Within ML-r²SCAN shifted to the HSE06 gap+SOC, ordered Cs0.2Rb0.8Ga (space group #123) is found to have an α at 589 nm (direct transitions only) of 37.1 per μm.

Within ML-r²SCAN+rVV10 shifted to the HSE06 gap, PaIn2HgBr6 (space group #5) is found to have an α at 589 nm (direct transitions only) of 0.0 per μm.

PbCuAlSe3 (space group Pm) was studied in ML-r²SCAN shifted to the HSE06 gap, where its α at 589 nm (direct transitions only) equals 1.9 per μm.

Within ML-r²SCAN shifted to the HSE06 gap, AlCo3Mg2S8 (space group #166) is found to have an α at 589 nm (direct transitions only) of 0.0 per μm.

Within ML-r²SCAN+U shifted to the HSE06 gap, Ge2PdMoO6 (space group #12) is found to have an α at 589 nm (direct transitions only) of 0.2 per μm.

Within ML-r²SCAN+rVV10 shifted to the HSE06 gap, C18H24N6MgAs4 (space group #5) is found to have an α at 589 nm (direct transitions only) of 0.0 per μm.

Within ML-r²SCAN shifted to the HSE06 gap, Lu16Bi15MoO48 (space group R3) is found to have an α at 589 nm (direct transitions only) of 0.0 per μm.

Within ML-r²SCAN shifted to the HSE06 gap, Rb2SeOF4 (space group #63) is found to have an α at 589 nm (direct transitions only) of 0.0 per μm.

Within ML-r²SCAN+rVV10 shifted to the HSE06 gap, Cd3Se2I2 (space group #15) is found to have an α at 589 nm (direct transitions only) of 0.0 per μm.

PaK5Te5 (space group #12) was studied in ML-r²SCAN shifted to the HSE06 gap+SOC, where its α at 589 nm (direct transitions only) equals 6.7 per μm.

C26H32F2O2 (space group #2) was studied in ML-r²SCAN+rVV10 shifted to the HSE06 gap, where its α at 589 nm (direct transitions only) equals 0.0 per μm.

Within ML-r²SCAN shifted to the HSE06 gap, CuRb2Cl2F2 (space group #64) is found to have an α at 589 nm (direct transitions only) of 0.0 per μm.

Within ML-r²SCAN+rVV10 shifted to the HSE06 gap, RbPTl2Br4 (space group #10) is found to have an α at 589 nm (direct transitions only) of 0.1 per μm.

Within ML-r²SCAN+rVV10 shifted to the HSE06 gap, HgGa4ZnTe2Se6 (space group #1) is found to have an α at 589 nm (direct transitions only) of 1.7 per μm.

C10H14FeO4 (space group P21/c) was studied in ML-r²SCAN+rVV10 shifted to the HSE06 gap, where its α at 589 nm (direct transitions only) equals 0.0 per μm.

Al16Ni7ZnO32 (space group #8) was studied in ML-r²SCAN+U shifted to the HSE06 gap, where its α at 589 nm (direct transitions only) equals 0.0 per μm.

Ba4Ca2Ce3Ta3O18 (space group Cmcm) was studied in ML-r²SCAN shifted to the HSE06 gap, where its α at 589 nm (direct transitions only) equals 0.0 per μm.

Al2SrSbAs (space group #1) was studied in ML-r²SCAN+rVV10 shifted to the HSE06 gap, where its α at 589 nm (direct transitions only) equals 8.0 per μm.

Within ML-r²SCAN shifted to the HSE06 gap, TiNaKF6 (space group #62) is found to have an α at 589 nm (direct transitions only) of 0.0 per μm.

Within ML-r²SCAN shifted to the HSE06 gap, ZnTb2S4 (space group #62) is found to have an α at 589 nm (direct transitions only) of 0.0 per μm.

Within ML-r²SCAN+rVV10 shifted to the HSE06 gap, C15H17Bi3O3Hf (space group #15) is found to have an α at 589 nm (direct transitions only) of 0.0 per μm.

Within ML-r²SCAN+U shifted to the HSE06 gap, MoSn2Mg3O9 (space group #12) is found to have an α at 589 nm (direct transitions only) of 0.1 per μm.

ordered Rb0.8K0.2F (space group #79) was studied in ML-r²SCAN shifted to the HSE06 gap+SOC, where its α at 589 nm (direct transitions only) equals 0.0 per μm.

TaSbF10 (space group #2) was studied in ML-r²SCAN+rVV10 shifted to the HSE06 gap, where its α at 589 nm (direct transitions only) equals 0.0 per μm.

Within ML-r²SCAN shifted to the HSE06 gap, Nb3RuP6O24 (space group #7) is found to have an α at 589 nm (direct transitions only) of 0.1 per μm.

Within ML-r²SCAN shifted to the HSE06 gap, AgIn3Ca4F12 (space group #12) is found to have an α at 589 nm (direct transitions only) of 0.0 per μm.

Within ML-r²SCAN shifted to the HSE06 gap, Mo6BiLaSr3S3O18 (space group #2) is found to have an α at 589 nm (direct transitions only) of 5.0 per μm.

Within ML-r²SCAN+U shifted to the HSE06 gap, CoCa2Cs3F9 (space group #166) is found to have an α at 589 nm (direct transitions only) of 0.0 per μm.

Within ML-r²SCAN shifted to the HSE06 gap+SOC, BiCaNaBr6 (space group #163) is found to have an α at 589 nm (direct transitions only) of 0.0 per μm.

Au2CaGeSe2S2 (space group #4) was studied in ML-r²SCAN+rVV10 shifted to the HSE06 gap, where its α at 589 nm (direct transitions only) equals 0.0 per μm.

Zr2AcLiN4 (space group #63) was studied in ML-r²SCAN shifted to the HSE06 gap, where its α at 589 nm (direct transitions only) equals 7.1 per μm.

Within ML-r²SCAN shifted to the HSE06 gap, TlIn2F9 (space group P321) is found to have an α at 589 nm (direct transitions only) of 0.0 per μm.